{"compound": "Co₂Te₃", "space_group": "P2₁/m", "method": "ML-r²SCAN", "bulk over shear modulus": 1.6}
{"compound": "Cs₈Na₃Ni₁₂Pd₁₆Pt₃", "space_group": "R-3m", "method": "ML-r²SCAN", "bulk over shear modulus": 2.3}
{"compound": "SrAg₆In₄", "space_group": "P-6", "method": "ML-r²SCAN", "bulk over shear modulus": 4.1}
{"compound": "Nb₈Fr₂Fe", "space_group": "C2/m", "method": "ML-r²SCAN", "bulk over shear modulus": 2.9}
{"compound": "CaY6Mg5", "space_group": "Cmmm", "method": "ML-r²SCAN", "bulk over shear modulus": 1.7}
{"compound": "Hf3B", "space_group": "P2221", "method": "ML-r²SCAN", "bulk over shear modulus": 1.9}
{"compound": "BaLa₂Ac₂Au₄", "space_group": "Immm", "method": "ML-r²SCAN", "bulk over shear modulus": 3.3}
{"compound": "GeNiSn₅", "space_group": "P4/mmm", "method": "ML-r²SCAN", "bulk over shear modulus": 4.6}